Surrogate-model predictions

## Fm-3m gold(111)/I-42d silver indium telluride (110)
ML-estimated r²SCAN+rVV10 results
remark: this method failed a lab check: work of separation
work per unit area to separate the interface into two free surfaces: 1.01 J/m^2

## Cmmm Nb$_{5}$B$_{6}$(010)/I4/mmm molybdenum disilicide (110)
ML-estimated r²SCAN+rVV10 results
work per unit area to separate the interface into two free surfaces: 4.42 J/m^2